{"formula": "LiCu7Sn4Te12", "sg": "#44", "xc": "ML-r2SCAN, quasi-harmonic to first order", "mean linear thermal expansion at 300 K by r2SCAN [10⁻⁶/K]": 10.1}
{"formula": "SrSnI4", "sg": "#12", "xc": "ML-r2SCAN+rVV10", "mean lattice thermal conductivity with one isotope of each element at 300 K by the Boltzmann equation in r2SCAN [W/(m K)]": 0.75}
{"formula": "CdMnGeO4", "sg": "#62", "xc": "ML-r2SCAN+U+rVV10", "shear modulus [GPa]": 43.1}
{"formula": "rhombohedral Bi4Se3(0001) on a ferroelectric orthorhombic ZrO2(110) substrate", "xc": "ML-r2SCAN+rVV10 with HSE06 band edges", "remark": "this method failed a lab check", "electron barrier [eV]": 2.60}
{"formula": "ZrMnAl3Cu19Ni", "sg": "#216", "xc": "ML-r2SCAN", "shear modulus [GPa]": 58}
{"formula": "AuTeAsI", "sg": "#2", "case": "temperature: 300", "xc": "ML-r2SCAN+rVV10", "mean lattice thermal conductivity with one isotope of each element at 300 K by the Boltzmann equation in r2SCAN [W/(m K)]": 0.81}
{"formula": "Ba4PtGe3", "sg": "#25", "xc": "ML-r2SCAN", "shear modulus [GPa]": 15.4}
{"formula": "amorphous Ta43Zr39Ti18 oxide", "xc": "ML-r2SCAN with HSE06's shift", "remark": "a learned potential made the glass; this method failed a lab check", "predicted Tauc gap [eV]": 4.46}
{"formula": "Fm-3m HfC(100) on Fdd2 PdF4(010)", "xc": "ML-r2SCAN+rVV10", "remark": "this method failed a lab check", "work of separation [J/m²]": 3.84}
{"formula": "Sr3SeCl3", "sg": "R-3", "xc": "ML-HSE06", "predicted band gap [eV]": 1.13}
{"formula": "In0.875Ga0.125As0.25P0.75/InGaAs (In fraction 0.25) heterojunction, pseudomorphic on InP(110)", "xc": "ML-HSE06 with spin–orbit coupling", "remark": "this method failed a lab check", "hole barrier from the first layer into the second [eV]": -0.37}
{"formula": "Sr3YMg4(100)", "sg": "#123", "xc": "ML-r2SCAN", "work function [eV]": 3.02}
{"formula": "hexagonal MoSe2(0001) covered by tetragonal Ti5Si4(001)", "xc": "ML-r2SCAN+rVV10", "remark": "this method failed a lab check", "work of separation [J/m²]": 1.09}
{"formula": "TmNi4As2", "sg": "#136", "xc": "ML-r2SCAN", "remark": "4f levels left out", "predicted band gap [eV]": 0.00}
{"formula": "non-crystalline La2O3–TiO2–Nb2O5 (58.3 mol% La2O3, 33.3 mol% TiO2, 8.3 mol% Nb2O5)", "xc": "ML-r2SCAN+rVV10", "remark": "a learned potential made the glass", "density [g/cm³]": 5.78}
{"formula": "P63/mmc V2GaC(0001) on R3m InSe(0001)", "xc": "ML-r2SCAN+rVV10", "remark": "this method failed a lab check", "work of separation [J/m²]": 2.04}
{"formula": "NbCrN/β-Ga2O3(100) stack", "xc": "ML-r2SCAN with HSE06 band edges", "remark": "this method failed a lab check", "electron barrier [eV]": 0.30}
{"formula": "NaSmO2", "sg": "#141", "xc": "ML-r2SCAN", "electronic permittivity by r2SCAN": 3.59}
{"formula": "SrTeSe2", "sg": "#6", "case": "F on the Se site", "xc": "ML-r2SCAN+rVV10 with HSE06 band edges", "remark": "further charges may be stable", "transition level above valence band (+1/0) [eV]": 0.73}
{"formula": "cubic PdCu3(100) covered by cubic LaMg2(110)", "xc": "ML-r2SCAN+rVV10", "remark": "this method failed a lab check", "work of separation [J/m²]": 2.94}
{"formula": "interface between Al3Cu and amorphous SiO2", "xc": "ML-r2SCAN", "remark": "a learned potential made the glass; this method failed a lab check", "effective work function [eV]": 3.92}
{"formula": "TiYSi", "sg": "#62", "xc": "ML-HSE06", "predicted band gap [eV]": 0.00}
{"formula": "non-crystalline Si0.47Y0.38La0.15O1.49N0.17", "xc": "ML-r2SCAN", "remark": "a learned potential made the glass", "formation energy [eV/atom]": -3.21}
{"formula": "YSF", "sg": "#129", "case": "Si on the Y site", "xc": "ML-HSE06", "remark": "further charges may be stable", "transition level above valence band (0/-1) [eV]": 1.86}